Surrogate-model predictions

Pbcm CaNb₂O₄ (010)/R3̄ CaPtF₆ (112̄0) junction by ML-r2SCAN+rVV10 → work of separation 2.97 J m-2
Im3̄m W (100)/Fddd TiSi₂ (010) junction by ML-r2SCAN+rVV10 → work of separation 4.86 J m-2
Zn(0001) on KCl(110) (rock salt structure) by ML-r2SCAN+rVV10 (remark: this method failed a lab check: a work of adhesion's change between two substrates) → work of separation 0.37 J m-2
I4/mmm ZrAl₃ (101)/I4/mmm Mn₂Au (001) junction by ML-r2SCAN+rVV10 → work of separation 3.12 J m-2
P6₃/mmc CrSb (101̄0)/Fm3̄m Pt (100) junction by ML-r2SCAN+rVV10 → work of separation 3.4 J m-2
C2/m TaAs2(10-1) on Fm-3m Ni(100) by ML-r2SCAN+rVV10 → work of separation 2.99 J m-2
Im3̄m Na (100)/P3̄m1 Ni₂In₃ (101̄0) junction by ML-r2SCAN+rVV10 → work of separation 1.39 J m-2
I4/mcm Zr₂Si (101)/I4/mmm Ba₄Sb₂O (001) junction by ML-r2SCAN+rVV10 (remark: this method failed a lab check: work of separation) → work of separation 1.22 J m-2